HfAlLiS4 [I-4] was studied in ML-r2SCAN+rVV10, where its V/N equals 22.9 Å³ per atom.

Within ML-r2SCAN, PbCd8Ag4 [I4/mmm] is found to have a V/N of 21.4 Å³ per atom.

Within ML-r2SCAN, CaBPO5 [P-1] is found to have a V/N of 10.4 Å³ per atom.

Within ML-r2SCAN+rVV10, Au5Fe2As3 [I4/mmm] is found to have a V/N of 17.3 Å³ per atom.

Pd4CuO5 [P4_2/m] was studied in ML-r2SCAN, where its V/N equals 12.0 Å³ per atom.

Li2Fe3F8 [P-1] was studied in ML-r2SCAN+U, where its V/N equals 11.7 Å³ per atom.

Within ML-r2SCAN, Cr2F3 [Imma] is found to have a V/N of 13.8 Å³ per atom.

Within ML-r2SCAN, Ga4InMgLuS10 [P-1] is found to have a V/N of 21.9 Å³ per atom.